compound & functional & remark & electron barrier [eV] \\
\hline
a-Ca$_{0.6}$Hf$_{0.4}$O$_{1.4}$–Si interface & ML-r2SCAN with hybrid band edges & a learned potential made the glass; this method failed a lab check & 1.52 \\
a-Ge$_{0.7}$Si$_{0.3}$O$_{2}$–ML WSe$_{2}$ interface & ML-r2SCAN with hybrid band edges & a learned potential made the glass; this method failed a lab check & 0.52 \\